Estimates, from a fitted model

For each compound: ML-estimated band gap [eV]; ML-estimated formation enthalpy [eV per atom]; ML-estimated atomic volume Ω [Å³ per atom]; ML-estimated elastic modulus [GPa]; ML-estimated low-frequency dielectric constant
Cd4Bi0.97Dy0.03B3O10, 3.08, -1.9, 12.20, 91, 17.0
KErS4Ge, 3.11, -1.5, 25.0, 39.4, 10.6
Bi0.7Lu0.3Br3 (R-3), 2.71, -1.1, 34.6, 18.4, 9.0
Ag2Mg0.75Zn0.25SiO4 (Pc, monoclinic), 2.87, -1.9, 12.85, 67, 8.7
Mo0.9W0.1Se2, 1.50, -0.78, 20.0, 83, 13.7
InSb0.96Bi0.04, 0.17, -0.14, 34.3, 54, 17.7
Al0.53Ga0.47As, 2.05, -0.52, 22.6, 107, 11.5
NdMg3P3, 1.18, -1.1, 22.1, 100, 18.8
AgCuHgGeSe4, 0.77, -0.26, 24.3, 50.1, 15.9
Sr5W2N7, 2.43, -1.1, 18.00, 89, 13.4
GeS0.2Se0.8, 1.25, -0.29, 22.3, 48.4, 22.0
K1.85Cs0.15IrCl6, 1.68, -1.4, 26.2, 18.2, 6.0
Zn0.95Fe0.05GeAs2, 1.06, -0.20, 22.5, 98, 14.6
Mn2SSe, 2.92, -0.9, 22.1, 45.3, 10.0
Sr0.4Ba0.6CoO2.5, 0.93, -2.1, 13.75, 128, 15.1
AgGa0.79In0.21Se2 (I-42d), 1.66, -0.50, 24.9, 45.9, 10.0